Surrogate-model predictions

{"formula": "hexagonal La2O3", "sg": "P-3m1", "case": "complex of the Al_La substitutional defect and one Sc atom in place of a host La atom at nearest-neighbour separation", "xc": "ML-predicted HSE06", "pair binding energy at total charge -1 [eV]": 0.05}
{"formula": "wurtzite ZnO", "sg": "P63mc", "case": "single Mg atom replacing Zn with a single Ge atom replacing Zn as its nearest neighbour", "xc": "ML-estimated HSE06", "binding energy, neutral complex from neutral partners [eV]": -0.01}
{"formula": "β-Ga2O3", "case": "Ti in place of one Ga atom paired with interstitial F", "xc": "surrogate HSE06", "complex binding energy with E_F at the conduction band's bottom [eV]": 0.32}
{"formula": "3C-SiC", "case": "Be replacing a Si atom paired with an O_C substitution", "xc": "estimated HSE06", "binding energy for Be_Si(-1) + O_C(+2) → Be_Si–O_C(+1) [eV]": 2.27}